Estimates, from a fitted model

# ML-estimated formation enthalpy [eV/atom]; ML-estimated compression modulus [GPa]; ML-estimated thermal conductivity [W/m·K]; ML-estimated volume per atom [Å³]; ML-estimated shear modulus [GPa]
P4/mmm RbLaNb2S7 is -1.5 34.7 0.73 25 20.7
Al<sub>2</sub>TiSi is -0.46 112 38 15.0 91
Li13N4 is -0.42 45.3 7.3 11.4 32.6
CsNdF4 is -3.9 44.3 1.7 18.6 19.9
S2GeH4O10 is -1.4 33.3 1.7 10.4 21.0
lutetium(III) telluride is -1.5 39.4 1.9 33 23.6
Fm-3m Eu<sub>0.8</sub>Y<sub>0.2</sub>O<sub>0.96</sub> is -3.2 110 2.1 16.4 60
GeBi<sub>6</sub>Se<sub>10</sub> is -0.31 44.5 0.73 28 21.1
P63/m La(HS)3 is -1.1 28.8 1.8 17.1 15.7
Tb3Bi4I3O9 is -2.2 69 1.2 19.0 32.8
NiPd<sub>4</sub> is -0.03 187 78 14.1 57
WLi<sub>3</sub>N<sub>3</sub> is -0.76 63 4.7 11.5 41.1
Rh<sub>2</sub>Ta is -0.55 263 11 14.9 94
Ni<sub>5</sub>Al<sub>3</sub> is -0.54 167 30 11.7 75
PBiSe<sub>3</sub> is -0.22 34.3 0.9 27 15.0
Rb2CaF4 is -3.5 37.7 1.9 19.6 18.3
CuLiN is -0.17 84 11 10.7 49.5
Hf5Al4 is -0.44 119 23 19.0 85
LuGaO3 is -3.1 187 10 12.0 84
W<sub>3</sub>Cs<sub>2</sub>O<sub>10</sub> is -2.3 60 1.9 16.4 32.9
CdTl<sub>4</sub>Br<sub>6</sub> is -0.9 18.1 0.30 32 8.1
Li<sub>2</sub>S<sub>5</sub>O<sub>16</sub> is -1.6 19.5 1.8 13.1 12.5
Cc K3PrS3O12 is -2.2 37.9 1.2 14.7 18.8
AuTlBr<sub>4</sub> is -0.50 14.7 0.43 32 6.0